Machine-learning estimates, not calculations

Compound	Method	Remark	Work of separation [J/m²]
β-Co(100)/hexagonal ZrB2(0001)	ML-predicted r2SCAN+rVV10	-	5.14
P63/mcm Y5Ge3(0001) on R-3c Al2O3(0001)	ML-predicted r2SCAN+rVV10	this method failed a lab check: work of separation	2.78
CsCl-type HoMg(100)/rhombohedral CuRhO2(01-12)	ML-predicted r2SCAN+rVV10	this method failed a lab check: work of separation	3.84
tetragonal MgSiAs2(001)/cubic Co3O4(100)	ML-predicted r2SCAN+rVV10	-	3.72
CsCl-type TiRe(100)/rhombohedral Ba3Nb2O8(01-12)	ML-predicted r2SCAN+rVV10	this method failed a lab check: work of separation	1.3
Fm-3m LaH2(111) on P-3m1 Mg3Sb2(10-11)	ML-predicted r2SCAN+rVV10	this method failed a lab check: work of separation	1.12
cubic Ir(110)/hexagonal BeO(11-20)	ML-predicted r2SCAN+rVV10	this method failed a lab check: work of separation	1.11
orthorhombic SrZrO3(010)/rhombohedral NaYS2(10-14)	ML-predicted r2SCAN+rVV10	-	1.76
rhombohedral RbLuS2(0001)/orthorhombic PbBr2(001)	ML-predicted r2SCAN+rVV10	-	0.21
cubic Rb2S(111)/hexagonal MoTe2(0001)	ML-predicted r2SCAN+rVV10	-	0.24
orthorhombic NaAlF4(010)/cubic CsBr(110)	ML-predicted r2SCAN+rVV10	-	0.3
Pnnm NiSb2(101) on P63mc BeO(11-20)	ML-predicted r2SCAN+rVV10	this method failed a lab check: work of separation	0.36
rhombohedral RbIO3(11-20)/monoclinic LaTaO4(100)	ML-predicted r2SCAN+rVV10	-	0.78
bct In(101)/rock-salt NiO(100)	ML-predicted r2SCAN+rVV10	this method failed a lab check: work of separation	0.73
orthorhombic YSi(111)/rhombohedral Al4C3(0001)	ML-predicted r2SCAN+rVV10	this method failed a lab check: work of separation	1.11
orthorhombic Hf3AlN(010)/t-ZrO2(100)	ML-predicted r2SCAN+rVV10	this method failed a lab check: work of separation	2.28
I4/mmm Ba3In2O6(001) on P42/ncm AuI(001)	ML-predicted r2SCAN+rVV10	-	0.35
cubic BaMoO3(110)/orthorhombic NiFe2O4(100) [spinel (110)]	ML-predicted r2SCAN+rVV10	this method failed a lab check: work of separation	3.04
Co(0001) on LaGaO3(010) (orthorhombic perovskite structure)	ML-predicted r2SCAN+rVV10	this method failed a lab check: a work of adhesion's change between two substrates	1.98
Pt(001) coating on CdF2(111)	ML-predicted r2SCAN+rVV10	this method failed a lab check: a work of adhesion's change between two substrates	0.73
D8m W5Si3(100)/wolframite-type ZnWO4(010)	ML-predicted r2SCAN+rVV10	this method failed a lab check: work of separation	1.65
tetragonal InGaP2(100) [zincblende (110)]/B1 MgO(100)	ML-predicted r2SCAN+rVV10	-	0.42
Pm-3n Mo3Ge(100) on P2/c ScTaO4(010)	ML-predicted r2SCAN+rVV10	this method failed a lab check: work of separation	1.67
Fm-3m LaSb(100) on Fm-3m Au(100)	ML-predicted r2SCAN+rVV10	-	1.79